Estimates, from a fitted model

For each compound: ML-estimated forbidden gap [eV]; ML-estimated dielectric constant
FeSr₃Se₄Cl | 1.3, 12.9
triclinic RbH₂P₃O₉ (space group P1, triclinic) | 7.5, 5.4
Ba7Li1.95Cs0.05P12Pb2O40 | 5.3, 10.8
Sn₃Ag₆Zn₃HfS₁₄ | 1.9, 9.5
B₀.₉O₀.₁ | 3.1, 7.7
C₀.₂Pb₀.₈O₂ | 2.0, 18.5
SnH₅CCl₁.₆₅Br₁.₃₅N₂ | 3.0, 6.9
Sc₃Cd₄GdO₁₀ | 3.8, 18.6
Mg₀.₁Zn₀.₉SiN₂ | 4.6, 9.5
Ir₆Ga₃₂Se₂₁ | 1.4, 15.7
NaRuV₀.₈P₁.₂O₈ | 1.5, 9.6
PtAgAsSe₂ | 0.54, 22.5
BaMn2Sc4P2O14 | 3.7, 13.5
NaInS₄Si | 3.3, 8.5
MgNi2O3 | 3.8, 10.5
SrHfP₂S₈ | 2.6, 11.0